crystal; symmetry; case; theory; result
ordered Al₀.₅Ga₀.₅SiAgO₄; P1, triclinic; (100) face, from the bulk band edges; ML-r²SCAN; ionization potential (IP) 6.9 eV
aluminum containing dissolved oxygen at 900 kelvin; -; -; ML-r²SCAN; intergranular segregation free energy -0.3 eV